However they are worded, all statements below give machine-learned estimates of the named method's results, not calculations or measurements. Some random noise has been added.

Note that the ML-estimated r2SCAN work of separation (relaxed, with the impurity staying on whichever surface gives the lower energy) for the NiAl(110)/Y-terminated YB<sub>2</sub>(0001) (aluminium diboride structure) stack with 12.8 atoms/nm² of S between the layers (remark: not checked against measurements) is about 0.84 J/m2.
Estimated binding energy (positive if they attract) (between neutral defects) for a pair made of S substituting for O and interstitial Al (S_O–Al_i) in θ-Al2O3 (ML-estimated HSE06): about -0.7 eV.
The interfacial segregation energy (energy at the preferred interface site, taking the semiconductor interior as zero) that ML-estimated r2SCAN assigns to the LaSi (FeB type)/Ge(100) heterointerface hosting the Cu_i defect (remark: an idealized interface) is about -1.6 eV.
The relaxed work of separation (impurity left on the energetically preferred surface) obtained with ML-estimated r2SCAN+rVV10 for the Sc(0001)-on-TiSi-terminated Ti<sub>5</sub>Si<sub>3</sub>(0001) (Mn5Si3 structure) interface carrying Al at 13.9 atoms per nm² (remark: this method has passed no lab check, and failed one on pairs that react) is 2.6 J/m2.
The predicted interfacial work of separation for Rh(001) deposited over 6.1 H atoms per square nanometre on ScPO<sub>4</sub>(100) (zircon structure) (remark: not checked against measurements), using ML-estimated r2SCAN, is about 0.30 J/m2.
When the interface between Pd(111) and HfO<sub>2</sub>(210) (polar orthorhombic hafnia structure) containing 7.0 atoms/nm² of C (remark: not checked against measurements) is treated with ML-estimated r2SCAN, the relaxed work of separation is 0.7 J/m2.
Next is Cr on Si's site next to Zn on Si's site in diamond cubic Si (Fd-3m), where ML-estimated HSE06 puts the pairing energy (neutral pair from neutral constituents, positive if bound) at 0.5 eV.
For the pairing energy (neutral pair from neutral constituents, positive if bound) of a nearest-neighbor Pd_Ge–H_Ge pair in α-Ge, ML-estimated HSE06 yields about 1.8 eV.
As for the hydrogen-manganese pair (H_{Si}–Mnᵢ) in diamond cubic silicon (Fd3̄m), the binding energy E_b for neutral defects (energy released on pairing) with ML-estimated HSE06 comes out at 2.8 eV.
The predicted binding energy (neutral defects, positive if bound) for interstitial Au next to interstitial vanadium in diamond-cubic Ge (Fd-3m), using ML-estimated HSE06, is 1.0 eV.
With ML-estimated HSE06, the stepwise interstitial binding energy for the Cu interstitial added to a vacancy whose nearest neighbours include three Ga in diamond cubic Si (remark: all defects neutral) is 2.1 eV.
The table lists the ML-estimated r2SCAN interfacial segregation energy for the Ge-on-Si substitution placed at the WNi<sub>4</sub>-on-Si(110) interface (remark: an idealized interface) as 0.03 eV.
At the ML-estimated HSE06 level, the binding energy (positive if bound) for neutral defects for F on O's site next to Ru on Ti's site in anatase TiO2 (I41/amd) is 3.2 eV.
Here the binding energy (positive if they attract) (between neutral defects) for the C–Ba complex (C_i–Ba_Si) in zinc-blende Si0.5Ge0.5 (ordered mixed crystal) is given by ML-estimated HSE06 as about 1.1 eV.
If ML-estimated r2SCAN+rVV10 is used for La(111)/Ti<sub>2</sub>N(101) (anti-rutile structure) with 9.7e14 H atoms per square centimetre between film and substrate (remark: this method has passed no lab check, and failed one on pairs that react), the resulting work of adhesion (energy per area to part the interface into relaxed surfaces, leaving the impurity where the energy is lower) is about 1.9 J/m2.
In ML-estimated HSE06, the interstitial detachment energy (cost of moving the added interstitial far from the cluster, all species neutral) associated with the dopant-decorated vacancy S3V in diamond-cubic Ge (Fd-3m) after capturing one Al atom in an interstitial position is 3.35 eV.
